According to ML-r2SCAN+rVV10 shifted to the HSE06 gap, rhombohedral ZnNa2K2Sb2 (R-3m) has an ideal solar cell efficiency for a 0.5 μm thick absorber with direct absorption only of 16.9 %. At the ML-r2SCAN+rVV10 shifted to the HSE06 gap level, β-cuprous aluminum tetrachloride shows an ideal solar cell efficiency for a 0.5 μm thick absorber with direct absorption only of 0.0 %.